Read every value below as a machine-learned estimate of what the stated method would give, not as a calculation or measurement. Some random noise has been added.

This section concerns the Cr_i defect at the interface of Zr5Ge3 on Si(110) (remark: an idealized interface), whose interfacial segregation energy in ML-r2SCAN is -2.1 eV.
The value we adopt for the ML-r2SCAN segregation energy of an interstitial Cl atom at the interface between MoNi4 (relaxed from COD 1523776) and Ge(001) (remark: an idealized interface) is -2.48 eV.
Note on Al occupying one Si site at the boundary between Si(001) and a film of TiNi2Ga (remark: an idealized interface): dopant segregation energy with ML-r2SCAN is -1.3 eV.
For the segregation energy of one Al atom in place of a host Si atom at the Si(001) face beneath a layer of V3Ge (remark: an idealized interface), ML-r2SCAN yields -1.7 eV.
ML-r2SCAN best-site segregation energy for Mo (bcc) on Ge(001) with Se substituting for Ge at the interface (remark: an idealized interface): -2.4 eV.
Question: For a single Hf interstitial at the plane of contact between Rh2Ge and Ge(111) (remark: an idealized interface), what is the dopant segregation energy (best interface site relative to the semiconductor interior, negative if the interface is preferred) in ML-r2SCAN? Answer: -4.0 eV.
ML-r2SCAN puts the segregation energy per dopant atom for the Mn_i defect at the interface of Si(111) with an overlayer of TiNi2Ga (relaxed from COD 1522461) (remark: an idealized interface) at -0.8 eV.
The ML-r2SCAN segregation energy (negative when the best interface site is more stable than a site inside the semiconductor) for the Te_Si substitutional defect at the interface that Si(001) forms with ScGe (remark: an idealized interface) is -3.0 eV.
In ML-r2SCAN, the interface segregation energy (lowest-energy interface site minus semiconductor bulk site) associated with a single Fe interstitial at the Si(111) face beneath a layer of Gd5Si3 (relaxed from COD 1533596) (remark: an idealized interface) is -2.38 eV.
Method: ML-r2SCAN; property: segregation energy (negative when the best interface site is more stable than a site inside the semiconductor); structure: substitutional Sn on the Si site at the Si(001) face beneath a layer of CaGe (remark: an idealized interface); value: -0.8 eV.
System: a single Al interstitial where HfSi2 meets SiGe(001) (remark: an idealized interface); functional: ML-r2SCAN; minimum segregation energy (interface minus semiconductor interior, at the most favourable site): -2.44 eV.
